TiAl9VSn3Au9 [Fd-3m] was studied in ML-DFT (r2SCAN), where its mean linear thermal expansion at 300 K equals 10.8 ppm/K.
amorphous aluminum silicon yttrium oxide (Si/(Al+Si+Y) = 0.26, Y/(Al+Si+Y) = 0.22) was studied in ML-r²SCAN+rVV10 (remark: a learned potential made the glass), where its density equals 3.43 g/cm³.